Output of a DFT surrogate (not first-principles results):

1. Ga3IO8 (P-421m): ML-DFT-r2SCAN vibrational frequency with the highest IR intensity 517 cm^-1
2. triclinic VBi2SbAs2O12 (P-1, No. 2): ML-DFT-r2SCAN vibrational frequency with the highest IR intensity 634 cm^-1
3. monoclinic CdCN3H6I3 (C2/c, No. 15): ML-r2SCAN+rVV10 and r2SCAN vibrational frequency with the highest IR intensity 3028 cm^-1
4. Cu3In2CrO6 (P63/mcm): ML-r2SCAN+U and HSE06 vibrational frequency with the highest IR intensity 448 cm^-1
5. BaMg3BiF12 (P42/m): ML-r2SCAN and HSE06 vibrational frequency with the highest IR intensity 396 cm^-1
6. trigonal Li2BaZn(PO4)2 (P-3, No. 147): ML-DFT-r2SCAN vibrational frequency with the highest IR intensity 1014 cm^-1
7. triclinic MgSbF7 (P-1, No. 2): ML-DFT-r2SCAN vibrational frequency with the highest IR intensity 594 cm^-1
8. Sr9O2F14 (P32): ML-DFT-r2SCAN vibrational frequency with the highest IR intensity 281 cm^-1
9. orthorhombic Ag2MnGeS4 (Pmn21, No. 31): ML-DFT-r2SCAN vibrational frequency with the highest IR intensity 343 cm^-1
10. monoclinic CuH10C10As2O2Cl (C2, No. 5): ML-r2SCAN+rVV10 and r2SCAN vibrational frequency with the highest IR intensity 1601 cm^-1
11. triclinic Li8TaO6 (lithium tantalum oxide) (P-1, No. 2): ML-r2SCAN and HSE06 vibrational frequency with the highest IR intensity 469 cm^-1
12. tetragonal BaAcNiFeO5 (P4mm, No. 99): ML-PBEsol+U vibrational frequency with the highest IR intensity 258 cm^-1
13. rhombohedral RbZr2(AsO4)3 (R-3c, No. 167): ML-DFT-r2SCAN vibrational frequency with the highest IR intensity 826 cm^-1
14. monoclinic Ba2CaGa2As4 (barium calcium gallium arsenide) (C2/m, No. 12): ML-r2SCAN+rVV10 and r2SCAN vibrational frequency with the highest IR intensity 178 cm^-1
15. Mg2HgO3 (R-3m): ML-DFT-r2SCAN vibrational frequency with the highest IR intensity 483 cm^-1
16. PrAs3O9 (C2221): ML-DFT-r2SCAN vibrational frequency with the highest IR intensity 845 cm^-1
17. monoclinic RbTiSbO4 (P21/m, No. 11): ML-DFT-r2SCAN vibrational frequency with the highest IR intensity 634 cm^-1
18. orthorhombic MgNbO3 (magnesium niobium oxide) (Cmcm, No. 63): ML-r2SCAN+U and HSE06 vibrational frequency with the highest IR intensity 528 cm^-1
19. monoclinic ErYO2(SeO4) (P21/m, No. 11): ML-DFT-r2SCAN vibrational frequency with the highest IR intensity 677 cm^-1
20. monoclinic Mg6Te5S (Cc, No. 9): ML-DFT-r2SCAN vibrational frequency with the highest IR intensity 284 cm^-1
21. monoclinic SnSbBSe4 (P21, No. 4): ML-r2SCAN+rVV10 and r2SCAN vibrational frequency with the highest IR intensity 750 cm^-1
22. monoclinic LiCr3S5 (lithium chromium sulfide) (C2/m, No. 12): ML-r2SCAN and HSE06 vibrational frequency with the highest IR intensity 323 cm^-1
23. FrGaSe2 (C2/c): ML-r2SCAN+U+rVV10 and HSE06 vibrational frequency with the highest IR intensity 226 cm^-1
24. Ti3Ge7O20 (Cmmm): ML-DFT-r2SCAN vibrational frequency with the highest IR intensity 367 cm^-1